Crystal & Symmetry & Case & Method & Remark & Result \\
\hline
Mg$_2$Pt$_9$Ga$_3$ & Cmcm & (110) slab & ML-RPBE & - & adsorption energy of CO by RPBE -1.37 eV \\
Zn4TeSe3 & P-43m & Te on Zn's site & ML-r²SCAN+rVV10 with HSE06 band edges & further charges may be stable & transition level above valence band (+1/0) 0.70 eV \\
Lu3InAg & Cmcm & - & ML-r2SCAN meta-GGA & - & plasma frequency 3.01 eV \\
junction between KNbO$_3$ and PbZrO$_3$, pseudomorphic on SrSnO$_3$(001) & - & - & an ML model of a dielectric-dependent hybrid + SOC & this method failed a lab check & electron barrier from the first layer into the second 1.27 eV \\